Estimates for ideal, clean interfaces

At the ML-r2SCAN+rVV10 level, Cs₂TeBr₆(111) on a hexagonal Si₃N₄(0001) substrate shows a work per unit area to separate the interface into two free surfaces of 0.6 J/m2.
According to ML-r2SCAN+rVV10, P63/mmc AuSn(10-10) on P-3m1 La2O2S(0001) (remark: this method failed a lab check: work of separation) has a work per unit area to separate the interface into two free surfaces of 0.6 J/m2.
At the ML-r2SCAN+rVV10 level, Er(0001) on a Ni₃N(112̄1) substrate shows a work per unit area to separate the interface into two free surfaces of 4.3 J/m2.
According to ML-r2SCAN+rVV10, MoSi₂(001) on a ZrN(100) substrate has a work per unit area to separate the interface into two free surfaces of 3.1 J/m2.
At the ML-r2SCAN+rVV10 level, Zr₃Al₃C₅(0001) on an InAs(111)A substrate (remark: this method failed a lab check: work of separation) shows a work per unit area to separate the interface into two free surfaces of 1.6 J/m2.
At the ML-r2SCAN+rVV10 level, AlB2-type YSi₂(112̄0) on a MgTe₂O₅(010) substrate (remark: this method failed a lab check: work of separation) shows a work per unit area to separate the interface into two free surfaces of 0.9 J/m2.
At the ML-r2SCAN+rVV10 level, AlF₃(011̄2) on a rhombohedral MoS₂(0001) substrate shows a work per unit area to separate the interface into two free surfaces of 0.2 J/m2.
At the ML-r2SCAN+rVV10 level, AuI(001) on a ScPtSb(110) substrate shows a work per unit area to separate the interface into two free surfaces of 0.7 J/m2.
At the ML-r2SCAN+rVV10 level, AgInO₂(011̄2) on a GaP(110) substrate shows a work per unit area to separate the interface into two free surfaces of 1 J/m2.
At the ML-r2SCAN+rVV10 level, P63/mmc Zr(10-11) on F-43m GaN(110) (remark: this method failed a lab check: work of separation) shows a work per unit area to separate the interface into two free surfaces of 3.6 J/m2.
According to ML-r2SCAN+rVV10, LaFeO₃(100) on a Ga₂Se₃(010) substrate has a work per unit area to separate the interface into two free surfaces of 1.2 J/m2.
At the ML-r2SCAN+rVV10 level, Nb₃Al₂C(110) on a ScAlN₂(110) [wurtzite (10-10)] substrate (remark: this method failed a lab check: work of separation) shows a work per unit area to separate the interface into two free surfaces of 2.7 J/m2.
At the ML-r2SCAN+rVV10 level, Pd₃Sn(111) on a ZnSnF₆(011̄2) substrate (remark: this method failed a lab check: work of separation) shows a work per unit area to separate the interface into two free surfaces of 0.4 J/m2.
According to ML-r2SCAN+rVV10, Au(100) on a CuInSe₂(103) substrate (remark: this method failed a lab check: work of separation) has a work per unit area to separate the interface into two free surfaces of 1.4 J/m2.
According to ML-r2SCAN+rVV10, TmMg(100) on a SrHfO₃(101) substrate (remark: this method failed a lab check: work of separation) has a work per unit area to separate the interface into two free surfaces of 2.2 J/m2.
According to ML-r2SCAN+rVV10, Pm-3m TmAu(110) on P4/mbm Nb3Si2(110) has a work per unit area to separate the interface into two free surfaces of 3.3 J/m2.
At the ML-r2SCAN+rVV10 level, RuAl(110)/TaN(001) (rock salt type) (remark: this method has passed no lab check, and failed one on pairs that react) shows a reversible work per unit area to separate the interface into two free surfaces of 3.6 J/m2.
According to ML-r2SCAN+rVV10, CoGa(110) on a MgB₂(101̄1) substrate has a work per unit area to separate the interface into two free surfaces of 2.6 J/m2.
At the ML-r2SCAN+rVV10 level, Be(0001) on a Mo₅Si₃(110) substrate shows a work per unit area to separate the interface into two free surfaces of 4 J/m2.
At the ML-r2SCAN+rVV10 level, AgAlSe₂(101) on a CaNb₂O₄(100) substrate shows a work per unit area to separate the interface into two free surfaces of 1.1 J/m2.
At the ML-r2SCAN+rVV10 level, Cu₃Al(001) on a CuCrO₂(112̄0) substrate (remark: this method failed a lab check: work of separation) shows a work per unit area to separate the interface into two free surfaces of 1.9 J/m2.
According to ML-r2SCAN+rVV10, Zr₅Te₄(110) on a Ti₂O(0001) substrate has a work per unit area to separate the interface into two free surfaces of 2.3 J/m2.
According to ML-r2SCAN+rVV10, I4/mmm NbGa3(101) on Im-3m Li(100) has a work per unit area to separate the interface into two free surfaces of 2.3 J/m2.
At the ML-r2SCAN+rVV10 level, ZrTe₃(101̄) on a Sr₂Nb₂O₇(010) substrate (remark: this method failed a lab check: work of separation) shows a work per unit area to separate the interface into two free surfaces of 0.4 J/m2.